Bi3Br12In3SSn [P1, triclinic] was studied in ML-r2SCAN+rVV10, where its CBM effective mass equals 1.1 m_0.
AgBr2In8S10Tl [P-1, triclinic] was studied in ML-r2SCAN+rVV10, where its CBM effective mass equals 0.5 m_0.
Within ML-r2SCAN+U, F7Mn2W [Amm2, orthorhombic] is found to have a CBM effective mass of 0.7 m_0.
BiBr6KTl2 [P2_1/c, monoclinic] was studied in ML-r2SCAN+rVV10, where its CBM effective mass equals 1.0 m_0.
Within ML-r2SCAN, without spin-orbit coupling, over all directions, Al2Li3N3 [P6_3mc, hexagonal] is found to have a CBM effective mass of 0.4 m_0.
Within ML-r2SCAN+rVV10, B6Br2H10N2 [C2/m, monoclinic] is found to have a CBM effective mass of 1.8 m_0.
Within ML-r2SCAN+U+rVV10, Br8FeMn3 [C2/m, monoclinic] is found to have a CBM effective mass of 4 m_0.
yttrium iodide [R-3, rhombohedral] was studied in ML-r2SCAN+rVV10, where its CBM effective mass equals 1.6 m_0.
AsFSrZn [P4/nmm, tetragonal] was studied in ML-r²SCAN, where its CBM effective mass equals 0.25 m_0.
Within ML-r²SCAN, Na2NbO12U2V [Pm, monoclinic] is found to have a CBM effective mass of 21 m_0.
C6H11Nb3O2 [P-1, triclinic] was studied in ML-r2SCAN+rVV10, where its CBM effective mass equals 8 m_0.
Within ML-r²SCAN, Ba3SrMg4Ni4H16 [P-3] is found to have a CBM effective mass of 1.1 m_0.
Within ML-r²SCAN, TlGaSe2 [I4/mcm] is found to have a CBM effective mass of 0.3 m_0.
Ra3Lu4O9 [R-3] was studied in ML-r2SCAN+rVV10, where its CBM effective mass equals 0.5 m_0.
Within ML-r2SCAN+rVV10, AsBaCs [Pnma, orthorhombic] is found to have a CBM effective mass of 0.4 m_0.
Within ML-r2SCAN+rVV10, without spin-orbit coupling, over all directions, Cd2InNaS4 [I-42m, tetragonal] is found to have a CBM effective mass of 0.22 m_0.
Cs2IPrS2 [P-3m1, trigonal] was studied in ML-r2SCAN+rVV10, where its CBM effective mass equals 0.7 m_0.
Al3Bi6Fe5Gd2O30Sc4 [P-1, triclinic] was studied in ML-r2SCAN+U, where its CBM effective mass equals 14 m_0.
Within ML-r²SCAN, Ga3S6Sc [R3, rhombohedral] is found to have a CBM effective mass of 0.5 m_0.
Within ML-r²SCAN, K5SrBeP3 [R-3m] is found to have a CBM effective mass of 0.3 m_0.
Within ML-r2SCAN+U, Ca2CrF8 [P-1] is found to have a CBM effective mass of 18 m_0.
Within ML-r2SCAN+rVV10, Ba2O6PaY [Fm-3m, cubic] is found to have a CBM effective mass of 17 m_0.
CrO9V3 [P6_3/mmc, hexagonal] was studied in ML-r²SCAN, where its CBM effective mass equals 3 m_0.
Within ML-r2SCAN+rVV10, C12H19Br3O3Si2 [P-1, triclinic] is found to have a CBM effective mass of 7 m_0.